{"compound": "Mg₂GaPN₄", "space_group": "I-4, tetragonal", "system": "gallium-on-magnesium antisite defect", "method": "ML-r2SCAN with HSE06 band edges", "remark": "further charges may be stable", "transition level above valence band (+1/0) [eV]": 4.36}